monoclinic Mn3Si4O12 (space group P21) by ML-r²SCAN+U+rVV10 → enthalpy of formation -2.65 eV per atom
TiSnS2 (space group R-3m), neutral S vacancy, S-rich by ML-r²SCAN+rVV10 → formation enthalpy 2.82 eV